Estimated by a model fitted to DFT

ML-HSE06 run on θ-Al2O3 in C2/m, In on the Al sublattice with the Ag-on-Al substitution as its nearest neighbour finished: binding energy of the 0 complex = 0.1 eV
ML-predicted HSE06 run on tetragonal SrTiO3 in I4/mcm, vacant O site and the Be_Sr substitutional defect on neighbouring sites finished: binding energy evaluated at the conduction band's bottom = 0.27 eV
estimated HSE06 run on hafnon, HfSiO4, 1NN complex of Ti substituting for Si with the Sn_Hf substitutional defect finished: binding energy (positive if they attract) (Sn_Hf(-2) + Ti_Si(-1) → Sn_Hf–Ti_Si(-3)) = -0.14 eV
ML-predicted HSE06 run on HfZrO4 in Pc, nearest-neighbour pair of substitutional Ta on the Hf site and the N interstitial, an ordered alloy finished: binding energy at E_F = the host's own trapped hole's level = -0.93 eV
ML-HSE06 run on zircon, ZrSiO4, Ge on Zr's site next to Y on Zr's site finished: pair binding energy at total charge -3 = -0.45 eV
surrogate HSE06 run on wurtzite GaN, substitutional C on the Ga site with a single Ag atom replacing Ga as its nearest neighbour finished: binding energy with pair and constituents neutral = 3.73 eV
ML-predicted HSE06 run on diamond cubic Si, nearest-neighbor pair of a Ni interstitial and a P atom occupying a Si site finished: association energy for P_Si(+1) + Ni_i(0) → P_Si–Ni_i(+1) = -0.08 eV
estimated HSE06 run on monoclinic ZrO2 in P21/c, Cl interstitial next to a H_i interstitial finished: complex binding energy for total charge +1 = 0.31 eV
surrogate HSE06 run on bixbyite Y2O3, W at a site normally held by Y immediately neighbouring the Ti_Y substitutional defect finished: binding energy with pair and constituents neutral = 0.55 eV
ML-estimated HSE06 run on zinc-blende CdTe in F-43m, Te vacancy beside Ge at a Cd site finished: complex binding energy, Ge_Cd(0) + v_Te(0) → Ge_Cd–v_Te(0) = 0.78 eV
ML-DFT-HSE06 run on A-La2O3, complex formed by a Ge substitutional on La and a vanadium interstitial finished: pairing energy (positive = bound) for neutral pair from neutral constituents = 2.8 eV
ML-estimated HSE06 run on rhombohedral LaAlO3 in R-3c, Li atom at an interstitial site beside a Ca atom occupying an Al site finished: neutral binding energy = 5.07 eV